Estimated by a model fitted to DFT

With estimated r2SCAN+rVV10, we obtain for ScSe (100)/Rb3AuO (100) (remark: this method failed a lab check: work of separation) a work per unit area to separate the interface into two free surfaces of 0.5 J/m^2.